Estimates, from a fitted model

# ML-estimated band gap E_g [eV]; ML-estimated enthalpy of formation from the elements [eV/atom]
RbEuI3 = 2.67 -1.82
Ba2SrMoO6 = 2.84 -2.85
Al0.83Ga0.17P0.56Sb0.44 = 1.63 -0.48
InAs0.59Sb0.41 = 0.13 -0.22
Al0.9Ga0.1P0.2Sb0.8 = 1.51 -0.33
LaRu3.98Rh0.02P12 = 0.33 -0.69
RbBiO3 (R-3) = 2.30 -1.29
Sr4Nd2Cu2O9 = 1.70 -2.75